Estimates, from a fitted model

For the model, Al0.76Hg0.25Co0.495Ni0.495 gets an ML-estimated elastic constant C12 of 120 GPa.

For the model, Co0.6Rh0.4 gets an ML-estimated elastic constant C12 of 129 GPa.